Estimated by a model fitted to DFT

crystal; system; functional; binding energy Eb for (Li_Ga–O_i)^- from Li_Ga^- + O_i^0 (> 0 is attractive) [eV]
beta-Ga2O3; defect pair of Ga-site Li and the O self-interstitial; ML-estimated HSE06 hybrid DFT; 1.59